Estimates, from a fitted model

Each compound, then its ML-estimated Debye characteristic temperature [kelvins]
Pt0.96Au0.04 | 234
orthorhombic Hg<sub>0.6</sub>Fe<sub>0.4</sub>Te<sub>2</sub> (Pnnm) | 170
CaPtP | 291
BaIn<sub>2</sub>CdO<sub>5</sub> | 323
K3Pr2 | 113
TbNi0.68C3.08N0.05 | 444
neodymium cobalt tin phosphide (NdCo4Sn3P9) | 448
TbAgSn (P63mc) | 267
BiInSe | 146
Ni2CO4 (Pnma) | 568
LaCu0.9Au0.1Sb2 | 232
Bi<sub>1.9</sub>Sb<sub>0.1</sub>Rh<sub>3.5</sub>S<sub>2</sub> | 200
Ag3Zn2TaO6 | 285
LaAlPO<sub>0.93</sub>F<sub>0.07</sub> | 346
Ba2Ca3Mn10As10 | 267